Machine-learning estimates for real and hypothetical materials.

* monoclinic MnInBiH₂₀C₄N₄ (C2/c), V(H)⁰, H-rich: ML-r2SCAN+rVV10 ΔEf 1.0 eV
* monoclinic SrIrO₃F₃ (P2₁): ML-r2SCAN+rVV10 ΔHf -2.1 eV atom⁻¹
* monoclinic Li₄NdScIn₂O₈ (Cm): ML-HSE06 (remark: 4f levels left out) estimated band gap Eg 4.6 eV
* 1T-TaS₂/single-layer HfSe₂ junction: ML-r2SCAN+rVV10 work of separation without relaxation 0.3 J m-2
* NbNi₂Te₂ bilayer: ML-r2SCAN+rVV10 (remark: this method failed a lab check) work of separation 0.38 J m-2
* orthorhombic ScAlN₂ (100) [wurtzite (11-20)]/monoclinic Al₂Ge₂O₇ (100) heterojunction: ML-r2SCAN+rVV10 with HSE06 band edges VBM of the film relative to the substrate 2.2 eV
* cubic HfPdCu₄ (F4̄3m): ML-PBEsol intrinsic resistivity at 300 K 24 uOhm cm
* Li2Cd4In3AgHg2S12 (P-1): ML-r2SCAN+rVV10 modulus of rigidity 15 GPa
* rhombohedral Y₃₂In₇GaS₈N₁₆ (R3m), (112̄0)-oriented surface: ML-r²SCAN work function φ 2.8 eV
* HfAu3 (P63/mmc), (10-11) surface: ML-r²SCAN surface energy 1.4 J m-2
* YHf3O3N3 (R-3), (10-11) surface: ML-r2SCAN+rVV10 surface energy 1.7 J m-2
* monolayer PtS2 on PdTe2: ML-r2SCAN+rVV10 with HSE06 band edges (remark: this method failed a lab check) ΦBn 0.7 eV
* orthorhombic BaAg₂SiSe₄ (I222): ML-r2SCAN+rVV10 incompressibility 43 GPa
* Gd₃Si₅/GaN (0001̄) stack: ML-r2SCAN with HSE06 band edges (remark: this method failed a lab check; 4f levels left out) ΦBn 0.3 eV
* monoclinic Ir₂Sb₂TeS (P2₁), (102)-oriented surface: ML-r2SCAN+rVV10 surface energy 1.4 J m-2
* La₂SiO₅ (100) (X1 oxyorthosilicate type)/CuPd (110) interface: ML-r2SCAN+rVV10 (remark: this method failed a lab check) work of separation 1.1 J m-2
* Pd (100)/single-layer HfSe₂ junction: ML-r2SCAN+rVV10 with HSE06 band edges (remark: this method failed a lab check) ΦBn 0.4 eV
* monoclinic HfMgTiO₅ (C2/m), V(Mg)⁰, Mg-rich: ML-r²SCAN ΔEf 9.2 eV
* tetragonal NbP (001)/cubic HfO₂ (111) junction: ML-r2SCAN+rVV10 (remark: this method failed a lab check) work of separation 2.2 J m-2
* LaRu2 on CdZnTe2(001): ML-r2SCAN with HSE06 band edges (remark: this method failed a lab check) ΦBn 0.1 eV
* amorphous Ge₄₁Sb₃S₃₂Se₂₄: ML-r2SCAN+D3 (remark: a learned potential made the glass) estimated band gap excluding tail states 1.7 eV
* orthorhombic Sc₂BiAs (Fmm2): ML-r²SCAN estimated band gap Eg 0.0 eV
* Se in Al at 700 K: ML-r²SCAN ΔG_seg at grain boundaries -0.9 eV
* Ta2Ni3S8 (Pbam), W on Ta's site: ML-HSE06 (remark: further charges may be stable) (0/+1) level relative to the valence band maximum 0.9 eV